Surrogate-model predictions

Crystal & Functional & Remark & Ideal work of separation [J/m^2] \\
\hline
Pmmn RuB2 (110)/R32 Ni3S2 (10-11) interface & estimated r2SCAN+rVV10 & - & 2.03 \\
P63/mcm Hf5Ge3 (0001)/Fm-3m NiSi2 (111) interface & estimated r2SCAN+rVV10 & - & 3.16 \\
La (001) coating on Zr-ended orthorhombic perovskite-type SrZrO3 (010) & estimated r2SCAN+rVV10 & this method failed a lab check: a work of adhesion's change between two substrates & 1.67 \\
I4/mcm Mo5Si3(101) on Pnma Sr2Ge(100) & estimated r2SCAN+rVV10 & this method failed a lab check: work of separation & 1.88 \\
P42/mnm CrO2 (100)/Fm-3m ErSb (100) interface & estimated r2SCAN+rVV10 & - & 2.23 \\
P63/mmc Cd (0001)/P-62m NaO (0001) interface & estimated r2SCAN+rVV10 & this method failed a lab check: work of separation & 0.4 \\
Fd-3m LaNi2 (110)/Fm-3m Co (111) interface & estimated r2SCAN+rVV10 & - & 3.29 \\
Fm-3m Al (100)/I4/mmm Pt2Si (101) interface & estimated r2SCAN+rVV10 & - & 2.93 \\
P4/nmm CuMnAs (100)/P63/m Ti3Se4 (10-10) interface & estimated r2SCAN+rVV10 & - & 1.32 \\
P4/mcc NbTe4 (111)/Fm-3m Ir (111) interface & estimated r2SCAN+rVV10 & - & 2.3 \\
Fm-3m PtIn2 (111)/P63/mcm Hf5Si3 (0001) interface & estimated r2SCAN+rVV10 & - & 3.46 \\
P42/mnm Bi2MgO6 (100)/Pnma LaLuO3 (100) interface & estimated r2SCAN+rVV10 & - & 1.95 \\
Pm-3m ZrIr3 (100)/P63/mmc Ru (10-11) interface & estimated r2SCAN+rVV10 & - & 5.71 \\
Fm-3m Ir(111) on R-3m TlErS2(0001) & estimated r2SCAN+rVV10 & this method failed a lab check: work of separation & 0.86 \\
P63/mmc Sr(10-11) on R-3m RbYS2(10-14) & estimated r2SCAN+rVV10 & this method failed a lab check: work of separation & 0.56 \\
Pbcn MgTe2O5 (001)/F-43m BeSe (110) interface & estimated r2SCAN+rVV10 & - & 0.49 \\
Au (001) coating on anti-CdI2-type Nb2C (01−11) & estimated r2SCAN+rVV10 & this method has passed no lab check, and failed one on pairs that react & 3.32 \\
R-3m PtCoO2 (0001)/P21/m PbTi3O7 (001) interface & estimated r2SCAN+rVV10 & this method failed a lab check: work of separation & 2.56 \\
P63/mmc La (0001)/P-3m1 Li2CeP2 (0001) interface & estimated r2SCAN+rVV10 & this method failed a lab check: work of separation & 1.59 \\
P6/mmm CoSn (10-10)/P4bm Ba2TiSi2O8 (100) interface & estimated r2SCAN+rVV10 & this method failed a lab check: work of separation & 0.97 \\
Im-3m Ta (111)/P-3m1 Mg3Sb2 (10-11) interface & estimated r2SCAN+rVV10 & this method failed a lab check: work of separation & 2.24 \\
Pnma MoO3 (100)/Fm-3m CdF2 (111) interface & estimated r2SCAN+rVV10 & - & 0.18 \\
Pnma Nb2C(011) on Pnma LaYO3(110) & estimated r2SCAN+rVV10 & this method failed a lab check: work of separation & 2.05 \\
Pm-3m Ni3Si(100) on Fm-3m ScB12(100) & estimated r2SCAN+rVV10 & - & 4.73 \\